Estimated by a model fitted to DFT

With ML-estimated HSE06 hybrid DFT, we obtain for the boron–vacancy complex (B_Si–V_Si) in beta-silicon nitride a pairing energy (neutral defects, > 0 is attractive) of 1.29 eV.

With ML-HSE06 hybrid DFT, we obtain for the arsenic–vacancy complex (As_O–V_O) in baddeleyite (zirconia) a pairing energy (As_O⁻ + V_O⁰ -> (As_O-V_O)⁻, > 0 is attractive) of 0.68 eV.